Estimated by a model fitted to DFT

* hexagonal Mg(10-10) on a cubic Pt(111) substrate: surrogate r2SCAN+rVV10 interfacial work of separation 3.74 J m-2